Rough figures, taken from calculations and perturbed at random

{"formula": "4H-silicon carbide", "case": "B_Si–Ga_Si center", "xc": "approximate hybrid DFT (HSE06)", "(0/-1) acceptor level above the valence band [eV]": 0.27}
{"formula": "HZO (HfZrO4)", "sg": "Pc", "case": "Mg_Hf–Sc_Hf center, compositionally ordered alloy", "xc": "approximate hybrid DFT (HSE06)", "remark": "the host may rearrange around Mg_Hf–Sc_Hf(+1); the host may rearrange around Mg_Hf(+1); a lower state of Mg_Hf(+1) may be missing", "binding energy Eb for (Mg_Hf-Sc_Hf)^{•} from Mg_Hf^{•} + Sc_Hf^{×} (positive = bound) [eV]": 1.23}